{"compound": "CaSr₂N", "space_group": "Immm", "method": "ML-r²SCAN+rVV10", "B0 [GPa]": 23.1}